Properties predicted by machine learning for possibly hypothetical materials (not calculations).

Calculations on orthorhombic AuSTl (Pmma) with ML-G0W0 with spin-orbit coupling yield an estimated band gap of 0.82 eV. With ML-DFT-HSE06, we obtain for monoclinic Cl₇Dy₇Mg₃N₁₆Zr₇ (P2₁/c) (remark: 4f levels left out) an estimated band gap of 2.07 eV. With ML-DFT-HSE06, we obtain for triclinic BaCu₁₄O₈ (P1̄) an estimated band gap of 2.03 eV. With ML-DFT-HSE06, we obtain for rhombohedral CGeNi₂Sr₂ (R3̄m) an estimated band gap of 0.00 eV. With ML-HSE06+D3, we obtain for orthorhombic AlBiCdS (Imm2) an estimated band gap of 0.29 eV. With ML-DFT-HSE06, we obtain for cubic La₂₇N₂₆Sb (Fm3̄m) an estimated band gap of 0.39 eV. Calculations on cubic ordered Mg₀.₇₅Hg₀.₂₅Se (P4̄3m) with ML-DD-RSH-CAM with spin-orbit coupling yield an estimated band gap of 2.90 eV. With ML-DFT-HSE06, we obtain for orthorhombic H₃Li₄N₃Zn (Imm2) an estimated band gap of 3.45 eV.